Sc₈K₃Te₉Se (space group P6₃/mmc), (10-11) slab | ML-RPBE | RPBE adsorption energy of CO -1.17 eV